formula, symmetry, case, theory, valence band maximum below the vacuum level [eV]
HfO₂, No. 141, (110) slab, ML-r²SCAN, 7.24
CdZnH₄, No. 110, (100) slab, ML-r²SCAN, 5.96
GdYAg₂O₄, No. 164, (101̄0) slab, ML-r²SCAN, 5.25
Bi₂ZnTiO₆, No. 149, (101̄2) slab, ML-r²SCAN, 6.00
K₂LiAlF₆, No. 166, (0001) slab, ML-r²SCAN, 6.98
Sn₂P₂Se₆, No. 14, (101̄) slab, ML-r2SCAN+D4, 5.59
YAgSnSe3, P3m1, (01-11) surface, ML-r2SCAN+rVV10, 4.93
K₂Sc₂SnS₆, No. 12, (001) slab, ML-r2SCAN+rVV10, 2.65